compound  space group  method  unsigned hydrostatic piezo coefficient d_h [pC/N]
SrK6Se4  P6_3mc, No. 186  ML-r²SCAN+rVV10 and HSE06  9.57
PdHgBaSe4  Ama2, No. 40  ML-r²SCAN+rVV10 and r²SCAN  1.90
Sr7Cr3O13Cl  F-43c, No. 219  ML-r²SCAN+U and HSE06  0.17
Ga2Ca2SrSe6  Cmc2_1, No. 36  ML-r²SCAN+rVV10 and r²SCAN  1.94
CoAg2GeO4  I-4, No. 82  ML-r²SCAN  0.01
GaInZnSe2Te2  R3m, No. 160  ML-r²SCAN  1.86
GaGeAsTe  P3m1, No. 156  ML-r²SCAN+rVV10 and r²SCAN  1.64
C17H12BrCl4NO2  P2_1, No. 4  ML-r²SCAN  2.04